Neural-network predictions (not simulated directly)

With ML-RPBE, we obtain for the Ca3CoIr2O9(10-10) surface (P6_3/mmc) a DFT-RPBE adsorption energy E_ads of S of -0.09 eV.
Calculations on the Ta4Co4Si7(20-21) surface (P-62m) with ML-r2SCAN yield an oxygen adsorption energy calculated with the r²SCAN functional of -2.02 eV.
Calculations on the MnIr(110) surface (Pm-3m) with an ML model of the study of adsorption in HSE06 (starting from r2SCAN's structures) yield an Ead of F using HSE06 of -0.50 eV.
With an ML model of the study of adsorption in HSE06 (starting from r2SCAN's structures), we obtain for the (01-12) surface of Ti8C5 (R-3m) an Ead of H using HSE06 of -1.26 eV.
Calculations on the CsBa12Pu3Si4S12(103) surface (P-42m) with ML-r2SCAN yield a hydrogen adsorption energy calculated with the r²SCAN functional of -0.51 eV.
With an ML model of the study of adsorption in HSE06+D4 (starting from r2SCAN's structures), we obtain for the (211) surface of Rh2Se (Fm-3m) an adsorption energy E_ads of OH calculated using HSE06 with the D4 dispersion correction of 0.26 eV.
Calculations on the Na2Cr4SnTe9(001) surface (Cmmm) with an ML model of the study of adsorption in HSE06+D4 (starting from r2SCAN's structures) yield an adsorption energy E_ads of CO calculated using HSE06 with the D4 dispersion correction of -0.53 eV.
Calculations on the Mo3Si2(201) surface (P4/mbm) with an ML model of the study of adsorption in HSE06+D4 (starting from r2SCAN's structures) yield an adsorption energy E_ads of CO calculated using HSE06 with the D4 dispersion correction of -2.13 eV.
Calculations on the Sc6Sb5S(001) surface (C2/m) with ML-RPBE yield a ΔE_ads(OH) at the RPBE level of -0.94 eV.
Calculations on the Sr3BiO5(110) surface (P1) with an ML model of the study of adsorption in HSE06+D4 (starting from r2SCAN's structures) yield a S* adsorption energy ΔE_ads (hybrid DFT, HSE06+D4) of -0.48 eV.
With an ML model of the study of adsorption in HSE06+D4 (starting from r2SCAN's structures), we obtain for the Y3FeC4(001) surface (Immm) a F* adsorption energy ΔE_ads (hybrid DFT, HSE06+D4) of -3.11 eV.
With an ML model of the study of adsorption in HSE06+D4 (starting from r2SCAN's structures), we obtain for the Li2SnTe3(100) surface (Imm2) a H* adsorption energy ΔE_ads (hybrid DFT, HSE06+D4) of 0.40 eV.
With ML-r2SCAN, we obtain for the SrY2Cu(010) surface (Cmcm) a CO adsorption energy using the regularized-restored SCAN (r²SCAN) functional of -2.67 eV.
Calculations on the TiNiGe(012) surface (Pnma) with ML-RPBE yield a DFT-RPBE adsorption energy E_ads of C of 1.81 eV.
With an ML model of the study of adsorption in HSE06+D4 (starting from r2SCAN's structures), we obtain for the (100) surface of VWSi2 (P4/nmm) a Cl* adsorption energy ΔE_ads (hybrid DFT, HSE06+D4) of -2.15 eV.
With ML-RPBE, we obtain for the La9Hf2Be3Al4Co3(11-22) surface (P-6m2) a DFT-RPBE adsorption energy E_ads of S of -3.25 eV.
Calculations on the Mg4AgPb3(102) surface (P4/mmm) with ML-RPBE yield a DFT-RPBE adsorption energy E_ads of Cl of -1.57 eV.
With an ML model of the study of adsorption in HSE06 (starting from r2SCAN's structures), we obtain for the Al4Cu4Y(001) surface (I4/mmm) an Ead of S using HSE06 of -2.62 eV.
Calculations on the Y3GaO6(021) surface (Cmc2_1) with ML-RPBE yield a DFT-RPBE adsorption energy E_ads of C of 4.55 eV.
Calculations on the SrFe3Pd7Pt7(21-31) surface (R3) with an ML model of the study of adsorption in HSE06+D4 (starting from r2SCAN's structures) yield an O* adsorption energy ΔE_ads (hybrid DFT, HSE06+D4) of 0.32 eV.
With ML-RPBE, we obtain for the Mg2Pd6B(11-20) surface (P-62m) a DFT-RPBE adsorption energy E_ads of Cl of -1.41 eV.
With ML-RPBE, we obtain for the (102) surface of Ag2CdSnS4 (I-42m) a DFT-RPBE adsorption energy E_ads of H of 0.06 eV.
Calculations on the Ti3Mn2Si3(131) surface (Cmcm) with ML-r2SCAN yield an OH adsorption energy using the regularized-restored SCAN (r²SCAN) functional of -1.96 eV.
Calculations on the Ni2YGa3(20-1) surface (Cm) with an ML model of the study of adsorption in HSE06+D4 (starting from r2SCAN's structures) yield a H* adsorption energy ΔE_ads (hybrid DFT, HSE06+D4) of -0.50 eV.